crystal	functional	remark	electron barrier height [eV]
Zn(0001) (P6<sub>3</sub>/mmc)/BeS(110) (F-43m) interface	ML-r2SCAN+rVV10 with HSE06 band edges	this method failed a lab check	1.16
Sr(10-11) (P6<sub>3</sub>/mmc)/Cu<sub>2</sub>CdGeSe<sub>4</sub>(001) (I-42m) interface	ML-r2SCAN+rVV10 with HSE06 band edges	this method failed a lab check	0.26
TiGe<sub>2</sub>(010) (Fddd)/SnO(001) (P4/nmm) interface	ML-r2SCAN+rVV10 with HSE06 band edges	this method failed a lab check	-0.16
Co<sub>2</sub>MnAl(110) (Fm-3m)/MgSiAs<sub>2</sub>(110) (I-42d) interface, coincidence cell 2	ML-r2SCAN+rVV10 with HSE06 band edges	this method failed a lab check	0.58
P63/mmc V2GaC(0001) on P63/mmc YSF(0001)	ML-r2SCAN+rVV10 with HSE06 band edges	this method failed a lab check	0.70
Pnma Co2Si(100) on P63/mmc MoSe2(0001)	ML-r2SCAN+rVV10 with HSE06 band edges	this method failed a lab check	0.55
Fm-3m Au(111) on Pnma LaYO3(100)	ML-r2SCAN+rVV10 with HSE06 band edges	this method failed a lab check	3.77
Yb<sub>3</sub>Si<sub>5</sub>(10-10) (P-62m)/InGa<sub>3</sub>N<sub>4</sub>(010) (Cm) [wurtzite (11-20)] interface	ML-r2SCAN+rVV10 with HSE06 band edges	this method failed a lab check	0.34
Mo<sub>5</sub>Si<sub>3</sub>(100) (I4/mcm)/Ag<sub>2</sub>GeS<sub>3</sub>(110) (Cmc2<sub>1</sub>) interface	ML-r2SCAN+rVV10 with HSE06 band edges	this method failed a lab check	0.55
P-6m2 MoP(0001) on I-43d Bi4Ge3O12(100)	ML-r2SCAN+rVV10 with HSE06 band edges	this method failed a lab check	2.10
Fm-3m Cu(100) on Fdd2 Sr3P4(110)	ML-r2SCAN+rVV10 with HSE06 band edges	this method failed a lab check	0.51
I4/mmm WSi2(110) on Pm-3m BaSnO3(100), fit 3	ML-r2SCAN+rVV10 with HSE06 band edges	this method failed a lab check	-0.41
RuAl(100) (Pm-3m)/P(010) (Cmce) interface	ML-r2SCAN+rVV10 with HSE06 band edges	this method failed a lab check	0.20
PdCoO<sub>2</sub>(01-12) (R-3m)/K<sub>2</sub>O(111) (Fm-3m) interface	ML-r2SCAN+rVV10 with HSE06 band edges	this method failed a lab check	2.63
TiSe<sub>2</sub>(0001) (P-3m1)/TiCoSb(110) (F-43m) interface	ML-r2SCAN+rVV10 with HSE06 band edges	this method failed a lab check	0.70
Fm-3m NdS(100) on Pmc21 AlGaN2(010) [wurtzite (10-10)]	ML-r2SCAN+rVV10 with HSE06 band edges	this method failed a lab check; 4f levels left out	1.74